Formula & Symmetry & Case & Method & Remark & Midgap formation energy [eV] \\
\hline
BaCO₃ & Pnma, No. 62 & magnesium on the barium site (Mg_{Ba}), growth conditions most conducive to defect formation & ML-r²SCAN with HSE06 band edges & further charges may be stable & 1.44 \\
Bi₂GeSe₅ & I4̄m2, No. 119 & selenium monovacancy (V_{Se}), growth conditions most conducive to defect formation & ML-r²SCAN with HSE06 band edges & further charges may be stable & 0.53 \\
CdYAsS & R3m, No. 160 & magnesium on the yttrium site (Mg_{Y}), growth conditions most conducive to defect formation & ML-r²SCAN+rVV10 with HSE06 band edges & further charges may be stable & 0.55 \\
Sm₃Au₃Bi₄ & I4̄3d, No. 220 & iodine on the bismuth site (I_{Bi}), growth conditions most conducive to defect formation & ML-r²SCAN+rVV10 with HSE06 band edges & further charges may be stable & 1.13 \\